Task: estimate the ML-r2SCAN result for La and Ca on each other's sites in Ca4LaO(SbO4)3 (space group P21/m) (charge: 0).
Answer: energy to exchange two nearby atoms 0.1 eV